Output of a DFT surrogate (not calculations).

compound	symmetry	case	theory	result
CoPt	Fd-3m	(111) surface	ML-RPBE	DFT-RPBE adsorption energy E<sub>ads</sub> of O 0.7 eV
Sm2YCs3Sb4	I-42d	(110) surface	an ML model of the study of adsorption in HSE06+D4 (starting from r2SCAN's structures)	HSE06-D4 adsorption energy of CO -0.9 eV
Ru10Ir17	F-43m	(211) surface	ML-RPBE	adsorption energy of CH<sub>3</sub> calculated with the RPBE functional 0.4 eV
tetragonal HfCO<sub>4</sub>(100) surface	I4<sub>1</sub>/amd, #141	-	ML-RPBE	adsorption energy of OH calculated with the RPBE functional 2.1 eV
orthorhombic VCr<sub>2</sub>Ge<sub>2</sub>(130) surface	Cmcm, #63	-	ML-RPBE	adsorption energy of OH calculated with the RPBE functional -0.8 eV
monoclinic Li<sub>2</sub>Mg<sub>3</sub>NpS<sub>6</sub>(100) surface	C2/m, #12	-	an ML model of the study of adsorption in HSE06 (starting from r2SCAN+rVV10's structures)	ΔE_S* (HSE06) 0.6 eV
orthorhombic VRuO<sub>4</sub>(010) surface	Cmmm, #65	-	ML-RPBE	DFT-RPBE adsorption energy E<sub>ads</sub> of Cl 0.0 eV
cubic Ti<sub>4</sub>BN<sub>3</sub>(100) surface	Pm-3m, #221	-	ML-RPBE	adsorption energy of CO calculated with the RPBE functional -0.9 eV
HfTa3C4	Cmmm	(201) surface	ML-RPBE	DFT-RPBE adsorption energy E<sub>ads</sub> of H 0.1 eV
orthorhombic La<sub>2</sub>PtSi(130) surface	Cmcm, #63	-	ML-DFT (r2SCAN)	r²SCAN ΔE<sub>ads</sub>(H) -0.8 eV
InB2	R-3m	(11-23) surface	ML-RPBE	DFT-RPBE adsorption energy E<sub>ads</sub> of H -0.3 eV
orthorhombic yttrium indium oxide(121) surface	Pnma, #62	-	an ML model of the study of adsorption in HSE06 (starting from r2SCAN's structures)	ΔE_F* (HSE06) 0.2 eV
MgZrO3	R-3	(0001) surface	an ML model of the study of adsorption in HSE06+D4 (starting from r2SCAN's structures)	adsorption energy of fluorine from HSE06 with the D4 dispersion correction 2.1 eV
orthorhombic MnPt<sub>2</sub>Cu(001) surface	Pmmn, #59	-	ML-RPBE	adsorption energy of CO calculated with the RPBE functional -1.1 eV
tetragonal Ni<sub>4</sub>B<sub>3</sub>(001) surface	P-42m, #111	-	ML-RPBE	DFT-RPBE adsorption energy E<sub>ads</sub> of H -0.2 eV
tetragonal LaPd<sub>5</sub>Si(001) surface	P4/mmm, #123	-	ML-DFT (r2SCAN)	NH<sub>3</sub> adsorption energy (r2SCAN) -0.9 eV
trigonal YCdGaGe(0001) surface	P-3m1, #164	-	ML-RPBE	DFT-RPBE adsorption energy E<sub>ads</sub> of S -0.4 eV
tetragonal VFeCo<sub>2</sub>(100) surface	P4/mmm, #123	-	ML-DFT (r2SCAN)	r²SCAN ΔE<sub>ads</sub>(C) 1.3 eV
NbMg2	Immm	(001) surface	ML-RPBE	DFT-RPBE adsorption energy E<sub>ads</sub> of N -0.7 eV
monoclinic CaAu<sub>2</sub>Al<sub>3</sub>(11-3) surface	C2/m, #12	-	an ML model of the study of adsorption in HSE06 (starting from r2SCAN's structures)	ΔE_Cl* (HSE06) -1.8 eV
cubic Fe<sub>3</sub>Te<sub>4</sub>Se<sub>2</sub>(110) surface	P-43m, #215	-	an ML model of the study of adsorption in HSE06 (starting from r2SCAN's structures)	ΔE_Cl* (HSE06) -0.2 eV
rhombohedral YGa<sub>4</sub>FeNi<sub>3</sub>Pb(0001) surface	R-3m, #166	-	ML-RPBE	DFT-RPBE adsorption energy E<sub>ads</sub> of C 3.5 eV
cubic FeCoIrGa(311) surface	F-43m, #216	-	an ML model of the study of adsorption in HSE06+D4 (starting from r2SCAN's structures)	adsorption energy of hydrogen from HSE06 with the D4 dispersion correction -0.9 eV
tetragonal Sr<sub>4</sub>Mg<sub>3</sub>In(100) surface	P4/mmm, #123	-	ML-RPBE	DFT-RPBE adsorption energy E<sub>ads</sub> of C 2.9 eV
monoclinic Ti<sub>4</sub>Be<sub>5</sub>Si<sub>3</sub>(20-1) surface	P2/m, #10	-	ML-RPBE	DFT-RPBE adsorption energy E<sub>ads</sub> of O -2.4 eV
cubic CdPb<sub>7</sub>(110) surface	Fm-3m, #225	-	an ML model of the study of adsorption in HSE06 (starting from r2SCAN+rVV10's structures)	ΔE_H* (HSE06) 0.5 eV
trigonal CrIr<sub>3</sub>In<sub>2</sub>(0001) surface	P-3m1, #164	-	ML-RPBE	DFT-RPBE adsorption energy E<sub>ads</sub> of H -0.4 eV
VPd6Hf	P4/mmm	(001) surface	an ML model of the study of adsorption in HSE06+D4 (starting from r2SCAN+rVV10's structures)	HSE06-D4 adsorption energy of CO -1.7 eV
monoclinic B<sub>4</sub>GeO<sub>8</sub>(10-1) surface	C2/m, #12	-	an ML model of the study of adsorption in HSE06 (starting from r2SCAN+rVV10's structures)	HSE06 adsorption energy of CO -0.4 eV
K2Mg4SiAs2	I4/mmm	(101) surface	an ML model of the study of adsorption in HSE06 (starting from r2SCAN's structures)	ΔE_S* (HSE06) -1.3 eV
hexagonal ZrMo<sub>2</sub>C<sub>3</sub>(10-10) surface	P6<sub>3</sub>/mmc, #194	-	an ML model of the study of adsorption in HSE06+D4 (starting from r2SCAN's structures)	adsorption energy of hydrogen from HSE06 with the D4 dispersion correction -1.1 eV
tetragonal cadmium tin phosphide(110) surface	I-42d, #122	-	an ML model of the study of adsorption in HSE06 (starting from r2SCAN's structures)	HSE06 adsorption energy of CO -0.3 eV